# Estimates from a network trained on simulations

Q: What does ML-r²SCAN give for Ir and Zn on each other's sites in Y3ZnInSn2Ir2 (P2/m) (charge: 0)?
A: The antisite pair formation energy (nearby sites) is 1.1 eV.

Q: What does ML-r²SCAN give for the copper–scandium anti-site defect pair in hexagonal CuScO2 (P63/mmc) (charge: 0)?
A: The antisite pair formation energy (nearby sites) is 3.0 eV.

Task: estimate the ML-r²SCAN result for the cadmium–beryllium anti-site defect pair in monoclinic ordered Mg0.5Cd0.5BeS2 (Pc) (charge: 0).
Answer: antisite pair formation energy (nearby sites) 0.1 eV

Q: What does ML-r²SCAN give for the silicon–platinum anti-site defect pair in monoclinic Mg10Si6Pt5 (C2/c) (charge: 0)?
A: The antisite pair formation energy (nearby sites) is 1.1 eV.

Task: estimate the ML-r²SCAN result for Cd and Ag on each other's sites in AgCd3Te4 (I-42m) (charge: 0).
Answer: antisite pair formation energy (nearby sites) 0.0 eV

Q: What does ML-r²SCAN give for the boron–niobium anti-site defect pair in rhombohedral Nb7B6 (R-3m) (charge: 0)?
A: The antisite pair formation energy (nearby sites) is 8.0 eV.

Task: estimate the ML-r²SCAN result for the hafnium–tin anti-site defect pair in triclinic Hf3SnO8 (P-1) (charge: 0).
Answer: antisite pair formation energy (nearby sites) -0.1 eV

Task: estimate the ML-r²SCAN result for the zinc–gallium anti-site defect pair in rhombohedral Mg3Zn8Ga (R3m) (charge: 0).
Answer: antisite pair formation energy (nearby sites) 0.0 eV

Task: estimate the ML-r²SCAN result for the lanthanum–gallium anti-site defect pair in orthorhombic La3Ga5 (Cmcm) (charge: 0).
Answer: antisite pair formation energy (nearby sites) 2.6 eV

Task: estimate the ML-r²SCAN result for the zirconium–gallium anti-site defect pair in rhombohedral Ba10Zr10GaNi (R-3) (charge: 0).
Answer: antisite pair formation energy (nearby sites) 0.9 eV

Task: estimate the ML-r²SCAN result for the holmium–tungsten anti-site defect pair in orthorhombic Ho14GeW7O44 (Pmn21) (charge: 0).
Answer: antisite pair formation energy (nearby sites) 2.9 eV

Task: estimate the ML-r²SCAN result for Ca and Ga on each other's sites in Ca4Pt15Ga (P4/mmm) (charge: 0).
Answer: antisite pair formation energy (nearby sites) 0.3 eV

Q: What does ML-r²SCAN give for the arsenic–scandium anti-site defect pair in triclinic Sc2Cu(PO4)2(AsO3)2 (P-1) (charge: 0)?
A: The antisite pair formation energy (nearby sites) is 2.8 eV.

Q: What does ML-r²SCAN give for Ru and W on each other's sites in WRuP (P-62m) (charge: 0)?
A: The antisite pair formation energy (nearby sites) is 0.5 eV.

Task: estimate the ML-r²SCAN result for the carbon–silicon anti-site defect pair in rhombohedral Be3Si4CN6 (R3) (charge: 0).
Answer: antisite pair formation energy (nearby sites) 6.6 eV

Task: estimate the ML-r²SCAN result for the germanium–lithium anti-site defect pair in orthorhombic Ti2GeLi3 (Pmmn) (charge: 0).
Answer: antisite pair formation energy (nearby sites) 1.8 eV